Rough figures, taken from calculations and perturbed at random.

For the Σ9(114) tungsten grain boundary containing an interstitial oxygen impurity at position 1, approximate HSE06 (Ansatz, on a learned potential's structure, coarse mesh) gives the grain boundary segregation energy per defect as -2.00 eV.
The table lists the approximate r2SCAN (VASP, relaxed) impurity segregation energy from the bulk for B for Ge in the film (site 1, with 1 Ti, 3 Ge and 1 Si as neighbours) at a contact of amorphous Ti0.50(Si,Ge)0.50 on Si0.5Ge0.5, sample 1 as about -0.35 eV.
[approximate r2SCAN+rVV10 with HSE06 band edges] The conduction band offset Ec(BiCuS2) − Ec(ZnS) for Pnma BiCuS2(001) on P63mc ZnS(10-10) [4H polytype] is about -1.91 eV.
The value we adopt for the approximate r2SCAN activation energy for diffusion of V_Co-mediated Ge_Co diffusion in hcp cobalt is 2.58 eV.
Method: approximate r2SCAN; property: segregation energy from bulk Si; structure: magnesium substituted for germanium or silicon at the interface of Ge grown on Si(111) (at a coverage of 1.95 × 10¹⁴ atoms cm⁻²); value: -0.92 eV.
According to approximate r2SCAN, the unrelaxed work of separation for amorphous Al2O3 with a crystalline Nb3Tl metal gate, with 4.5 O/nm² at the interface (remark: a learned potential made the glass) equals 1.89 J m⁻².
The predicted conduction band offset Ec(InAs0.4375P0.5625) − Ec(InP) for the InP/InAs1−xPx (x = 0.5625) heterojunction on In0.5625Ga0.4375As(001), using approximate HSE06+SOC, is about 0.0 eV.
In this work, the conduction band offset Ec(Ag2MoO4) − Ec(ZnSe2) for the cubic Ag2MoO4(110)/cubic ZnSe2(110) heterojunction at the approximate r2SCAN+rVV10 with HSE06 band edges level is about 0.3 eV.
Going by approximate r2SCAN (Ansatz, relaxing), the grain boundary segregation energy per defect for a Σ3 (110) twist grain boundary in Cu (second configuration) with S at interstitial site 3 and a vacancy at the tight site should be about -0.97 eV.
Method: approximate r2SCAN+rVV10 with HSE06 band edges; property: conduction band offset Ec(Sr2Sn) − Ec(LiCl); structure: the orthorhombic Sr2Sn(001)/cubic LiCl(100) heterojunction; value: about -1.72 eV.
Within approximate r2SCAN, the binding energy (isolated defects minus complex) for (B_Ga-Cd_Ga)^1+ from B_Ga^1+ + Cd_Ga^0 for B on Ga's site next to Cd on Ga's site in wurtzite GaN (P63mc) comes to 0.88 eV.
Applied to a vertical YOI/PbFI heterostructure of monolayers, approximate r2SCAN+rVV10 with HSE06 band edges gives the conduction band offset Ec(YOI) − Ec(PbFI) as about 1.30 eV.
Entry for amorphous HfO2 with a largely disordered Zn3Hf metal gate, with 2 O/nm² at the interface (remark: a learned potential made the glass): approximate r2SCAN unrelaxed work of separation = about 2.9 J m⁻².
The table lists the approximate HSE06 binding energy (isolated defects minus complex) for neutral defects for Mo at the In position adjacent to Si at the In position in bixbyite indium(III) oxide (Ia-3) as -0.2 eV.
The approximate r2SCAN number for the GB segregation free energy of molybdenum containing dissolved potassium at 400 kelvin is -2.3 eV.
The value we adopt for the approximate HSE06 binding energy (isolated defects minus complex) for Fermi level in the middle of the gap of Mg at the Ti position adjacent to Na at the Sr position in tetragonal STO (remark: sensitive to the host's soft mode; the perfect host can distort, which the reference lacks) is -0.36 eV.
Entry for lead occupying germanium or silicon sites at the interface of silicon grown on (001)-oriented Si0.75Ge0.25 (at a coverage of 1.66 × 10¹⁴ atoms cm⁻²) (remark: the alloy is an ordered stand-in): approximate r2SCAN energy of transfer from bulk Si0.75Ge0.25 to bulk silicon = -0.04 eV.
